formula; symmetry; theory; ε(0)
Gd3BiO6; Ia-3; ML-r2SCAN+U, with HSE06's ε∞; 24